Surrogate-model predictions

Q: What does ML-estimated r²SCAN+rVV10 give for Fd-3m SrPd2(111) on P63/m Si3N4(10-10) (remark: this method failed a lab check: work of separation)?
A: The work of separation W_sep is 2.38 J/m².

Q: What does ML-estimated r²SCAN+rVV10 give for bcc vanadium(110)/silica(100) (P4₁2₁2) (remark: this method failed a lab check: work of separation)?
A: The work of separation W_sep is 3.14 J/m².

Q: What does ML-estimated r²SCAN+rVV10 give for β-YSF(101̄0)/tetragonal lead titanate (100)?
A: The work of separation W_sep is 0.55 J/m².

Task: estimate the ML-estimated r²SCAN+rVV10 result for Im-3m Nb(111) on Fm-3m LaH2(111).
Answer: work of separation W_sep 2.14 J/m²

Task: estimate the ML-estimated r²SCAN+rVV10 result for cubic TbHg(110)/bcc chromium(100).
Answer: work of separation W_sep 2.57 J/m²

Q: What does ML-estimated r²SCAN+rVV10 give for rhombohedral zinc hexafluorostannate (011̄2)/α-BiNbO₄(010)?
A: The work of separation W_sep is 0.25 J/m².

Q: What does ML-estimated r²SCAN+rVV10 give for tetragonal pentamolybdenum trisilicide (101)/cubic ScPd₃(111)?
A: The work of separation W_sep is 3.73 J/m².

Q: What does ML-estimated r²SCAN+rVV10 give for bcc chromium(100)/cubic tin telluride (100) (remark: this method failed a lab check: work of separation)?
A: The work of separation W_sep is 1.68 J/m².